BaPd(PO4)2 [No. 148] by ML-r²SCAN => estimated E_gap 1.93 eV
BBe2V4 [No. 63] by ML-r²SCAN => estimated E_gap 0.00 eV
Sr3GeAg3 [No. 12] by ML-r²SCAN => estimated E_gap 0.00 eV
Ba(OH)2·H2O [No. 11] by ML-r²SCAN => estimated E_gap 4.98 eV
Y4Mg2TiV3O16 [No. 62] by ML-r²SCAN+U => estimated E_gap 0.80 eV
Mn2Ni2SnO8 [C2/m] by ML-r²SCAN => estimated E_gap 1.28 eV
LaFeSb2Pd3Pt3 [P4/nmm] by ML-r²SCAN => estimated E_gap 0.00 eV
Ta22MnGa24Si24Mo [No. 2] by ML-GGA-PBEsol => estimated E_gap 0.00 eV
La3Rh4Al2 [No. 12] by ML-r²SCAN => estimated E_gap 0.00 eV
Nb3Fe2Co4Ga3 [No. 12] by ML-GGA-PBEsol => estimated E_gap 0.00 eV
AgNb(VO4)2 [No. 12] by ML-r²SCAN => estimated E_gap 1.84 eV
Ba4TaRu2O10 [No. 81] by ML-r²SCAN => estimated E_gap 0.09 eV